| crystal | method | result |
|---|---|---|
| monoclinic Y2SiO5(20-1) on top of tetragonal CdSnP2(101) | ML-r²SCAN+rVV10 with HSE06 band edges | valence band offset (Y2SiO5 relative to CdSnP2) -2.88 eV |
| P21/c La2Si2O7(001) on I41/a CaMoO4(101) | ML-r²SCAN+rVV10 with HSE06 band edges | valence band offset (La2Si2O7 relative to CaMoO4) 0.34 eV |
| β-BeO2H2(001) on top of trigonal Se(10-10) | ML-r²SCAN+rVV10 with HSE06 band edges | valence band offset (BeO2H2 relative to Se) -3.28 eV |
| tetragonal Cu2HgSiTe4(001) on top of cuprite Cu2O(110) | ML-r²SCAN+rVV10 with HSE06 band edges | valence band offset (Cu2HgSiTe4 relative to Cu2O) 0.24 eV |
| cubic PbS(100) on top of cubic ScPtSb(100) | ML-r²SCAN+rVV10 with HSE06 band edges | valence band offset (PbS relative to ScPtSb) -1.02 eV |
| cubic RbF(100) on top of cubic GeTe(110) | ML-r²SCAN+rVV10 with HSE06 band edges | valence band offset (RbF relative to GeTe) -3.27 eV |
| Fm-3m LiCl(100) on P3221 SiO2(01-11) | ML-r²SCAN+rVV10 with HSE06 band edges | valence band offset (LiCl relative to SiO2) 1.18 eV |
| cubic KMgF3(110) on top of zinc-blende ZnTe(110) | ML-r²SCAN+rVV10 with HSE06 band edges | valence band offset (KMgF3 relative to ZnTe) -5.85 eV |